# Estimates from a network trained on simulations for possibly hypothetical materials (not simulated directly)

Compound; Space group; Functional; Static relative permittivity
tetragonal RaLaMnSF9; P4/nmm; ML-r²SCAN+rVV10 and PBEsol+U; 10.2
orthorhombic CaMnV3NiO10; Pmc2_1; ML-r²SCAN+U and HSE06; 19.8
RaMg2CuO4; Cmcm; ML-r²SCAN; 17.2
MgAl2SnO6; P-1; ML-r²SCAN; 8.9
rhombohedral Hf2Cu2SiO7; R-3m; ML-r²SCAN+U and r²SCAN+U+rVV10; 14.5
triclinic BiAuS2; P1; ML-r²SCAN and r²SCAN+rVV10; 25.5
orthorhombic RbLiUTe3; Cmcm; ML-r²SCAN+rVV10; 11.9
tetragonal Hf2ZrIn6Te3O24; I4_1/amd; ML-r²SCAN; 18.0
tetragonal CuPdCl4; I4/mcm; ML-r²SCAN; 5.90
orthorhombic Sc5In3Te6S6; Pnma; ML-r²SCAN; 16.8
tetragonal C2GeO6; P4_2/mnm; ML-HSE; 7.6
monoclinic Rb2CaCd2O4; C2/m; ML-r²SCAN+U, with HSE06's ε∞; 10.3
monoclinic V2BrClF4; P2_1/m; ML-r²SCAN+U and HSE06; 6.32
rhombohedral Co3FeScO6; R3m; ML-r²SCAN+U and HSE06; 13.2
rhombohedral NaMg4As3; R-3m; ML-r²SCAN; 17.5
Li2CuNbSe2S2; Cmm2; ML-r²SCAN and r²SCAN+rVV10; 5.12
Na2Al2Zn2SnO8; R-3m; ML-r²SCANh; 8.2
AgNiCoO4; P2/m; ML-r²SCAN; 11.8
tetragonal CuMg2InS4; I-42m; ML-r²SCAN and PBEsol+U; 8.3
rhombohedral Mg6Si2SnGe3N12; R3m; ML-r²SCAN; 10.2
NaCoPO4; C2/c; ML-r²SCAN+U and HSE06; 7.9
SrLa2Pd3S4; I-42d; ML-r²SCAN and HSE06; 22.4
monoclinic Pr7O5F11; C2; ML-r²SCAN; 13.1
cubic Rb2WO3(TeO3); P-43m; ML-r²SCAN and HSE06; 11.8
rhombohedral LiNbF6 (lithium hexafluoroniobate); R-3; ML-r²SCAN; 6.44
orthorhombic Ca2La2O5; Cmcm; ML-HSE; 27.2
trigonal Hg5Ta4O15; P-3c1; ML-r²SCAN; 74
CaAg2O4; I41/a; ML-r²SCAN+U and HSE06; 10.4
triclinic SrGa2(As2O7)2; P-1; ML-r²SCAN+U and HSE06; 9.8
tetragonal AlHfTaO6; P4_2nm; ML-r²SCAN; 25.3
rhombohedral CdZnS2; R3m; ML-HSE06+D3; 8.5
Na4Mg3Zn3Ge4S16; Cc; ML-r²SCAN; 8.2